Surrogate-model predictions

Compound & Theory & Remark & Result \\
\hline
orthorhombic FeAl3Si2(110) deposited on CuAu-type NbIr(101) & ML-predicted r2SCAN+rVV10 & - & interface separation energy 3.9 J m⁻² \\
Cu(111) bonded to Si-terminated Mo5Si3(110) & ML-predicted r2SCAN+rVV10 & this method has passed no lab check, and failed one on pairs that react & work of interfacial separation per unit area 3.1 J m⁻² \\